Estimated by a model fitted to DFT

gallium monoarsenide (GaAs), iron–indium complex (Feᵢ–In_{Ga}) by ML-estimated hybrid DFT (HSE06) => Eb for In_{Ga}× + Feᵢ× → (In_{Ga}–Feᵢ)× (energy released on pairing) 0.03 eV
bixbyite indium sesquioxide (space group Ia-3), chromium–vacancy complex (Crᵢ–v_{In}) by ML-predicted hybrid DFT (HSE06) => Eb for Fermi level at the conduction band minimum (energy released on pairing) 4.07 eV
SiC (space group F-43m), Ti migration by the interstitial mechanism, 3C, charge +2 by ML-hybrid DFT (HSE06) => migration barrier 2.62 eV
sphalerite (zinc(II) sulfide), potassium–sodium complex (Kᵢ–Na_{Zn}) by ML-predicted hybrid DFT (HSE06) => Eb for neutral defects (energy released on pairing) 4.07 eV
AlAs (space group F-43m), S migration by the interstitial mechanism, zinc-blende, charge +1 by ML-predicted DFT (r2SCAN) => migration barrier 1.26 eV
theta-aluminium oxide, hafnium–silver complex (Hf_{Al}–Ag_{Al}) by ML-estimated hybrid DFT (HSE06) => Eb for Ag_{Al}× + Hf_{Al}• → (Ag_{Al}–Hf_{Al})• (energy released on pairing) 0.27 eV
2H-tungsten(IV) selenide, phosphorus–lanthanum complex (P_{Se}–La_{W}) by ML-estimated hybrid DFT (HSE06) (remark: shallow levels aren't counted) => charge-state transition level (3-/2-) referenced to the VBM 1.43 eV
hexagonal lanthanum(III) oxide, phosphorus–gallium complex (P_{La}–Ga_{La}) by estimated hybrid DFT (HSE06) (remark: shallow levels aren't counted) => charge-state transition level (2+/3+) referenced to the VBM 0.36 eV
C (space group Fd-3m), Si on C's site next to Zn on C's site by ML-estimated hybrid DFT (HSE06) (remark: shallow levels aren't counted) => charge-state transition level (0/+) referenced to the VBM 0.11 eV
h-BN (space group P63/mmc), Lu on B's site next to Zn on B's site by ML-estimated hybrid DFT (HSE06) => Eb for Lu_{B}× + Zn_{B}× → (Lu_{B}–Zn_{B})× (energy released on pairing) 0.96 eV
diamond cubic Si (space group Fd-3m), interstitial Cl next to interstitial F by ML-predicted hybrid DFT (HSE06) => Eb for Clᵢ• + Fᵢ′ → (Clᵢ–Fᵢ)× (energy released on pairing) 1.34 eV
Si2N2O (space group Cmc21), O on N's site next to interstitial Cu by ML-estimated hybrid DFT (HSE06) (remark: shallow levels aren't counted) => charge-state transition level (2-/0) under the CBM 1.31 eV